Machine-learning estimates for known or invented materials

| crystal | symmetry | functional | remark | result |
|---|---|---|---|---|
| CoPt/germanium(001) interface | - | ML-r²SCAN with HSE06 band edges | this method failed a lab check | Φ_Bn 0.64 eV |
| Sr3Zn3Te2O12 | Ia-3d, cubic | ML-DFT-r2SCAN | - | m_h* 6.1 m_0 |